{"compound": "amorphous La57Nb26Ta17 oxide", "method": "ML-r2SCAN with HSE06's shift", "remark": "a learned potential made the glass; this method failed a lab check", "predicted Tauc gap [eV]": 4.76}
{"compound": "TiBiOx glass (Ti:Bi = 70:30)", "method": "ML-r2SCAN with HSE06's shift", "remark": "a learned potential made the glass; this method failed a lab check", "predicted Tauc gap [eV]": 3.68}